Estimated by a model fitted to DFT

When P4/mbm Ta3B2(110) on Fm-3m Na2S(110) is calculated with estimated r2SCAN+rVV10 (remark: this method failed a lab check: work of separation), the work of separation is 1.5 J/m². We ran estimated r2SCAN+rVV10 on AlB2-type YSi2(10-10) on top of Cu3Sn(021) and found that its work of separation is 2 J/m². We ran estimated r2SCAN+rVV10 on NiSi(111) on top of HfB12(110) and found that its work of separation is 4 J/m². When Pd(111) on top of cubic GeTe(111) is calculated with estimated r2SCAN+rVV10 (remark: this method failed a lab check: work of separation), the work of separation is 2.1 J/m². When Pt(111) on top of ZrTe2(0001) is calculated with estimated r2SCAN+rVV10, the work of separation is 1.1 J/m². We ran estimated r2SCAN+rVV10 on Ti2AlC(0001) on top of Rh(111) and found that its work of separation is 6 J/m². When P63/mmc Nb2AlC(0001) on P42/mnm Ti2N(210) is calculated with estimated r2SCAN+rVV10, the work of separation is 4.6 J/m². When ZnPtF6(01-12) on top of AgGaTe2(110) is calculated with estimated r2SCAN+rVV10, the work of separation is 0.4 J/m². When PdS(001) on top of Ca4Sb2O(001) is calculated with estimated r2SCAN+rVV10, the work of separation is 1.6 J/m². We ran estimated r2SCAN+rVV10 on LaNi2(110) on top of tetragonal HfO2(001) (remark: this method failed a lab check: work of separation) and found that its work of separation is 1.7 J/m². We ran estimated r2SCAN+rVV10 on AlP(111)A on top of Sb2Te3(0001) and found that its work of separation is 0.3 J/m². We ran estimated r2SCAN+rVV10 on Pt(111) on top of BaMg2P2(0001) (remark: this method failed a lab check: work of separation) and found that its work of separation is 2.5 J/m². When Co2MnSi(110) on top of LaRh(001) is calculated with estimated r2SCAN+rVV10, the work of separation is 2.8 J/m². We ran estimated r2SCAN+rVV10 on Ti3Se4(10-10) on top of AgBr(110) (remark: this method failed a lab check: work of separation) and found that its work of separation is 1.1 J/m². When WSi2(001) on top of Si2CN4(100) is calculated with estimated r2SCAN+rVV10 (remark: this method failed a lab check: work of separation), the work of separation is 1.9 J/m². We ran estimated r2SCAN+rVV10 on ThRh3(110) on top of RuSb2(101) (remark: this method failed a lab check: work of separation) and found that its work of separation is 3.4 J/m². We ran estimated r2SCAN+rVV10 on Ta2Se(001) on top of Bi12SiO20(100) (remark: this method failed a lab check: work of separation) and found that its work of separation is 0.4 J/m². We ran estimated r2SCAN+rVV10 on YNi2(110) on top of CsF(110) (remark: this method failed a lab check: work of separation) and found that its work of separation is 1.1 J/m². When Fe(110)/CeO2(110) is calculated with estimated r2SCAN+rVV10 (remark: this method failed a lab check: a work of adhesion's change between two substrates), the work of separation is 1.9 J/m². When Ibam Ti6Ge5(010) on I4/mmm TiAl3(112) is calculated with estimated r2SCAN+rVV10, the work of separation is 2.8 J/m². We ran estimated r2SCAN+rVV10 on cubic TaN(100) on top of SiGe(110) (remark: this method failed a lab check: work of separation) and found that its work of separation is 2 J/m². When Pb(100) on top of Ta2Si(101) is calculated with estimated r2SCAN+rVV10, the work of separation is 2 J/m². When Cd(0001) on top of ZrN(100) is calculated with estimated r2SCAN+rVV10, the work of separation is 1.2 J/m². When Cu(111) on top of TiSb2(112) is calculated with estimated r2SCAN+rVV10, the work of separation is 2.1 J/m².